Formula  Symmetry  Theory  Mean linear thermal expansion at 300 K by r2SCAN [10⁻⁶/K]
La2Pt12Ga7  P-6  ML-r2SCAN, quasi-harmonic to first order  11